Approximate values from a learned model for materials that may not exist

ML-r2SCAN+rVV10 gives BiPSeS3 in No. 166 a vibrational free energy at 600 K of -153 meV atom⁻¹.
ML-r2SCAN+rVV10 gives Mg2CdTe3 in No. 9 a vibrational free energy at 600 K of -204 meV atom⁻¹.
ML-r²SCAN gives Au2CoInS4 in No. 82 a vibrational free energy at 600 K of -178 meV atom⁻¹.
ML-r²SCAN gives Ca4NF5 in No. 12 a vibrational free energy at 600 K of -90 meV atom⁻¹.
ML-r²SCAN predicts that CaAs2N4 in No. 9 has a vibrational free energy at 600 K of -25 meV atom⁻¹.
ML-r²SCAN gives Ti3Nb2C4 in No. 12 a vibrational free energy at 600 K of -16 meV atom⁻¹.
ML-r2SCAN+rVV10 gives CsNdGeSe4 in P21 a vibrational free energy at 600 K of -214 meV atom⁻¹.
ML-r²SCAN predicts that CaMnGeO6 in P-31c has a vibrational free energy at 600 K of -26 meV atom⁻¹.
ML-r²SCAN predicts that Pr3Be2SiCN7 in No. 121 has a vibrational free energy at 600 K of -7 meV atom⁻¹.
ML-r²SCAN predicts that Pt3Pd7 in No. 229 has a vibrational free energy at 600 K of -191 meV atom⁻¹.
ML-r2SCAN+rVV10 predicts that Ag2CdSiSe3S in Cm has a vibrational free energy at 600 K of -196 meV atom⁻¹.
ML-r2SCAN+U predicts that TiTaCu2O6 in P1 has a vibrational free energy at 600 K of -59 meV atom⁻¹.
ML-r²SCAN predicts that Zr4In2Sb4RuPt4 in No. 4 has a vibrational free energy at 600 K of -179 meV atom⁻¹.
ML-r2SCAN+rVV10 gives O6Sr4CdN4S2 in No. 11 a vibrational free energy at 600 K of -75 meV atom⁻¹.
ML-r²SCAN predicts that NaMg2GaS4 in I-42m has a vibrational free energy at 600 K of -115 meV atom⁻¹.
ML-r2SCAN+rVV10 predicts that In2Sn3Pt3S16 in P21/m has a vibrational free energy at 600 K of -121 meV atom⁻¹.
ML-r²SCAN gives K2Sr3La2Pt2O11 in No. 149 a vibrational free energy at 600 K of -93 meV atom⁻¹.
ML-r²SCAN gives ordered ZnSe0.5Te0.5 in No. 156 a vibrational free energy at 600 K of -191 meV atom⁻¹.
ML-r²SCAN predicts that ZnMnGaS4 in No. 74 has a vibrational free energy at 600 K of -123 meV atom⁻¹.
ML-r²SCAN predicts that B6Sb4O12Te3 in No. 227 has a vibrational free energy at 600 K of -22 meV atom⁻¹.
ML-r2SCAN+U gives Na3Co2SbS6 in No. 12 a vibrational free energy at 600 K of -125 meV atom⁻¹.
ML-r2SCAN+U predicts that NiMn2(PO4)2 in P-1 has a vibrational free energy at 600 K of -15 meV atom⁻¹.
ML-r²SCAN predicts that Sc2CrSO8 in Cmmm has a vibrational free energy at 600 K of -4 meV atom⁻¹.
ML-r²SCAN gives LiPd2O3 in P-3m1 a vibrational free energy at 600 K of -45 meV atom⁻¹.
ML-r2SCAN+rVV10 gives CaNi2Ge2Te2O6 in P21 a vibrational free energy at 600 K of -82 meV atom⁻¹.
ML-r2SCAN+rVV10 gives SbPTeS3 in C2/m a vibrational free energy at 600 K of -155 meV atom⁻¹.
ML-r2SCAN+U gives Bi2ZnRuO6 in No. 146 a vibrational free energy at 600 K of -89 meV atom⁻¹.
ML-r²SCAN predicts that Cs2HgF4 in No. 139 has a vibrational free energy at 600 K of -219 meV atom⁻¹.
ML-r²SCAN gives YAgSe2 in P212121 a vibrational free energy at 600 K of -217 meV atom⁻¹.
ML-r²SCAN gives Be5Te2PbAu in No. 5 a vibrational free energy at 600 K of -108 meV atom⁻¹.
ML-r²SCAN gives Ca2TiSe4 in Pbam a vibrational free energy at 600 K of -178 meV atom⁻¹.
ML-r²SCAN gives Pd4SnP10 in No. 160 a vibrational free energy at 600 K of -96 meV atom⁻¹.